Estimated by a model fitted to DFT

{"compound": "hexagonal Be(10-10) on tetragonal ScVO4(101)", "method": "ML-estimated r2SCAN+rVV10", "remark": "this method failed a lab check: work of separation", "interfacial work of separation [J m-2]": 1.4}